ScSbO4 (No. 13) was studied in ML-r²SCANh (remark: without LO-TO splitting), where its highest Γ-point phonon frequency equals 772 cm⁻¹.
Within ML-r²SCAN+rVV10, Tl4BaS7 (No. 31) (remark: without LO-TO splitting) is found to have a highest Γ-point phonon frequency of 379 cm⁻¹.
Within ML-r²SCAN+U, Cu2TiO3 (No. 12) (remark: without LO-TO splitting) is found to have a highest Γ-point phonon frequency of 737 cm⁻¹.
zinc diselenide (No. 58) was studied in ML-r2SCAN meta-GGA (remark: without LO-TO splitting), where its highest Γ-point phonon frequency equals 257 cm⁻¹.
Within ML-PBEsol+U, Mg2CaCoO6 (No. 2) (remark: without LO-TO splitting) is found to have a highest Γ-point phonon frequency of 711 cm⁻¹.
V3Ga2BiO12 (No. 139) was studied in ML-r²SCAN+rVV10 (remark: without LO-TO splitting), where its highest Γ-point phonon frequency equals 937 cm⁻¹.
NaNbO3 (R-3) was studied in ML-r2SCAN meta-GGA (remark: without LO-TO splitting), where its highest Γ-point phonon frequency equals 775 cm⁻¹.
Within ML-r²SCAN+rVV10, CoSb2S4 (No. 12) (remark: without LO-TO splitting) is found to have a highest Γ-point phonon frequency of 339 cm⁻¹.